Surrogate-model predictions

Calculations on the hexagonal YSi2(10-11)/orthorhombic Ge2ON2(100) interface with surrogate r2SCAN+rVV10 (remark: this method failed a lab check: work of separation) yield a work of separation of 2.54 J/m².

With surrogate r2SCAN+rVV10, we obtain for the tetragonal MgH2(110)/cubic AgBr(110) interface a work of separation of 0.56 J/m².

With surrogate r2SCAN+rVV10, we obtain for the orthorhombic ZrPtGe(001)/cubic ZrRh3(100) interface a work of separation of 4.35 J/m².

Calculations on the tetragonal Sn(100)/rhombohedral KLaO2(0001) interface with surrogate r2SCAN+rVV10 (remark: this method failed a lab check: work of separation) yield a work of separation of 0.3 J/m².

With surrogate r2SCAN+rVV10, we obtain for the cubic NbIr3(111)/tetragonal Na2HgO2(110) interface (remark: this method failed a lab check: work of separation) a work of separation of 2.27 J/m².

With surrogate r2SCAN+rVV10, we obtain for the monoclinic LaNbO4(22-1)/orthorhombic Ag3PSe4(010) interface a work of separation of 0.69 J/m².

Calculations on the rhombohedral ScCl3(0001)/trigonal Li2CeP2(0001) interface with surrogate r2SCAN+rVV10 yield a work of separation of 0.24 J/m².

Calculations on Pm-3m YPd3(100) on P63/mmc Os(0001) with surrogate r2SCAN+rVV10 yield a work of separation of 3.95 J/m².

Calculations on the interface between Mo(110) and rutile-type TiO2(101) with surrogate r2SCAN+rVV10 (remark: this method failed a lab check: a work of adhesion's change between two substrates) yield a work of separation of 2.5 J/m².

With surrogate r2SCAN+rVV10, we obtain for the monoclinic NbSb2(20-1)/hexagonal Pd2Si(11-21) interface a work of separation of 1.88 J/m².

Calculations on the interface between Co(0001) and Nb2C(01−11) with surrogate r2SCAN+rVV10 (remark: this method has passed no lab check, and failed one on pairs that react) yield a work of separation of 3.96 J/m².

Calculations on the hexagonal ZnO(0001)A/tetragonal Bi2O2Se(112) interface with surrogate r2SCAN+rVV10 yield a work of separation of 1.45 J/m².